TlCuSbSe3 (space group #11)
functional: ML-r²SCAN+rVV10
predicted bandgap: 0.0 eV

amorphous germanium-antimony-tellurium-sulfur (37 at.% Ge, 5 at.% Sb, 47 at.% Te and 11 at.% S)
functional: ML-r²SCAN+rVV10
remark: a learned potential made the glass
elastic modulus: 25 GPa

Sc2PtRuRh4B2 (space group #156)
functional: ML-r²SCAN
plasma energy: 3.5 eV

V5WRu2 (space group #139)
functional: ML-r²SCAN
plasma energy: 5.1 eV